compound; space group; method; estimated smallest valence-to-conduction band separation at the same k-point [eV]
BaCaTaN₃; C2/c; ML-r²SCAN; 2.2
SrTa2V2O11; Cm; ML-GW (G₀W₀@r²SCAN); 4.7
yttrium oxyorthogermanate; C2/m; ML-r²SCAN; 4.6
Ba₃Ra₃Mn₂O₁₀; I4/mcm; ML-r²SCAN+U+rVV10; 1.6
Cu₃(TeO₃)Br₃; P1̄; ML-HSE; 1.5
Mn₂FeSiO₆; P2₁/c; ML-r²SCAN+U; 1.1
NaInMoO5; C2/c; ML-HSE; 3.8
KNi2CoO6; C2/m; ML-r²SCAN+U; 1.8
CeNpO₄; R3̄m; ML-r²SCAN; 0.5
MgBeAl2ZnBi2O9; P21/c; ML-GW (G₀W₀@r²SCAN); 4.7
ordered Zn₀.₇₅Mg₀.₂₅F₂; Cm; ML-r²SCAN+U; 4.9
SrTi₄O₈; Ibca; ML-HSE; 1.3
Na₂ThSnSe₄; P2/m; ML-r²SCAN+rVV10; 1.5
ZnNiFeInO₅; P3m1; ML-r²SCAN+U+rVV10; 1.7
La₃Ti₂AsO₁₁; Pmc2₁; ML-r²SCAN; 3.1
SrMg₄Se₅; P1; ML-HSE; 3.2
Zn₄(BN₂)(CN₂)₂F; P2₁/m; ML-HSE; 4.2
NiMoF₆; R3̄; ML-HSE; 2.4
Ag₂CuCoBr₆; P1̄; ML-HSE; 1.6
Ni₃(BrO₄)₂; P2₁/c; ML-r²SCAN; 2.7
SrZnOTe; P3m1; ML-GW (G₀W₀@r²SCAN); 3.3
CsBrF; I4/mmm; ML-r²SCAN+rVV10; 2.9
Ca₂MgSiSnPdO₉; P1̄; ML-r²SCAN; 2.0
SrCu₂SiSe₄; P2₁2₁2; ML-r²SCAN; 1.3